Surrogate-model predictions

| Crystal | Method | W_sep [J m⁻²] |
|---|---|---|
| film of W(100) [Im3̄m] on orthorhombic Cu₂GeTe₃(010) | ML-r²SCAN+rVV10 | 2.84 |